A fitted model's guesses (not calculations).

ML-r2SCAN run on interface between Sr and AlN(000-1) finished: specific interfacial energy = 1.36 J/m²
ML-r2SCAN run on interface between YTe and GaAs(001) finished: specific interfacial energy = -0.21 J/m²
ML-r2SCAN run on LaZn on 6H-SiC(000-1) finished: specific interfacial energy = 1.40 J/m²
ML-r2SCAN run on interface between ZrSi and AlGaN2(0001) finished: specific interfacial energy = 0.87 J/m²
ML-r2SCAN run on K on β-Ga2O3(100) finished: specific interfacial energy = -1.24 J/m²
ML-r2SCAN run on interface between Ti5Si3 and InGaAs2(110) finished: specific interfacial energy = 0.63 J/m²
ML-r2SCAN run on interface between VIr and CdSe(10-10) finished: specific interfacial energy = 1.30 J/m²
ML-r2SCAN run on interface between Ta5Si3 and GaAs(001) finished: specific interfacial energy = 1.38 J/m²
ML-r2SCAN run on interface between Be5Au and CdSe(0001) finished: specific interfacial energy = 0.36 J/m²
ML-r2SCAN run on Re on 3C-SiC(001) finished: specific interfacial energy = 2.19 J/m²
ML-r2SCAN run on interface between Yb3Si5 and c-BN(001) finished: specific interfacial energy = 3.73 J/m²
ML-r2SCAN run on AgZn on β-Ga2O3(001) finished: specific interfacial energy = 1.12 J/m²